A sulfur vacancy defect in monoclinic Bi₂SeS₂ [P2₁/c] (in the growth that favours it most) was studied in ML-r²SCAN with HSE06 band edges (remark: further charges may be stable), where its formation energy (EF = Eg/2) equals 0.20 eV.
Within ML-r2SCAN meta-GGA, Ti₂In₅ on an indium arsenide (110) substrate is found to have an interface energy of 0.67 J/m2.
a-Si₀.₄₈Sc₀.₂₉Al₀.₂₃O₁.₇₄ was studied in an ML model of a learned potential, where its density ρ equals 2.74 g/cm³.
triclinic Cu₄Ga₃AlSe₈ [P1] was studied in ML-r²SCAN+rVV10, where its electron effective mass equals 0.111 m_0.
Within ML-r²SCAN+rVV10 with HSE06 band edges, AlGaN₂ (010) [wurtzite (10-10)] covered by calcium (100) (remark: this method failed a lab check) is found to have a Schottky barrier height for electrons of 2.05 eV.
PmAg2Cd [Fm-3m] was studied in ML-r2SCAN meta-GGA, where its shear elastic modulus equals 18.5 GPa.
Within ML-r²SCAN+rVV10 with HSE06 band edges, OsAl₂ (101)/tantalum(V) nitride (110) is found to have a valence band discontinuity ΔEv (positive if higher in the film) of 1.86 eV.
tetragonal B₅Sb₄P [I4̄m2] (temperature: 300) was studied in ML-r2SCAN meta-GGA, where its mean κ_lat at room temperature with no phonon–isotope scattering (r2SCAN phonon BTE) equals 194 W/m·K.